Crystal & Symmetry & Theory & Interband ε2 (1.25 eV) \\
\hline
RhPdAgIn2VZr2 & P1, no. 1 & ML-r²SCAN & 27.8 \\
Ir5Sc2B2P & P4/mbm, no. 127 & ML-r²SCAN & 16.0 \\